Estimates for ideal, clean interfaces

ML-r2SCAN+rVV10 predicts that the trigonal titanium ditelluride (0001)/anti-Ruddlesden-Popper Ca4P2O(110) interface (remark: this method failed a lab check: work of separation) has a work of separation of 0.54 J/m².
ML-r2SCAN+rVV10 gives the hexagonal magnesium(10-11)/cubic MgPd(110) interface a work of separation of 2.04 J/m².
ML-r2SCAN+rVV10 predicts that the bcc chromium(110)/defect chalcopyrite zinc indium telluride (100) interface (remark: this method failed a lab check: work of separation) has a work of separation of 1.4 J/m².
ML-r2SCAN+rVV10 predicts that the hexagonal tantalum disulfide (0001)/CsCl-type NdZn(111) interface has a work of separation of 2.35 J/m².
ML-r2SCAN+rVV10 gives the lithium fluoride (110)/cobalt aluminide (110) interface (remark: this method failed a lab check: a work of adhesion's change between two substrates) a work of separation of 0.65 J/m².
ML-r2SCAN+rVV10 predicts that the tetragonal pentatantalum trisilicide (110)/cubic potassium oxide (110) interface (remark: this method failed a lab check: work of separation) has a work of separation of 2.22 J/m².
ML-r2SCAN+rVV10 predicts that P63/mmc TaS2(0001) on I-42d CdGeAs2(110) (remark: this method failed a lab check: work of separation) has a work of separation of 0.34 J/m².
ML-r2SCAN+rVV10 predicts that the hexagonal tungsten mononitride (10-10)/monoclinic niobium pentoxide (100) interface (remark: this method failed a lab check: work of separation) has a work of separation of 1.04 J/m².